{"compound": "Pt(111) [Fm-3m]/Cu3TaS4(110) [P-43m] interface", "method": "ML-r2SCAN+rVV10", "remark": "this method failed a lab check", "work of separation [J/m²]": 1.68}
{"compound": "Na(110) [Im-3m]/KCl(100) [Fm-3m] interface, coincidence cell 2", "method": "ML-r2SCAN+rVV10", "remark": "this method failed a lab check", "work of separation [J/m²]": 0.13}